# Output of a DFT surrogate for real and hypothetical materials

We ran ML-r²SCAN+rVV10 on the CaO (100)/CoAl<sub>2</sub>O<sub>4</sub> (110) interface (remark: this method failed a lab check) and found that its work of separation is 1.2 J m⁻².

We ran ML-r²SCAN+U on Fe3 O7 Ta1 (11-20) in R3m and found that its E<sub>vac</sub> − E<sub>VBM</sub> is 6.8 eV.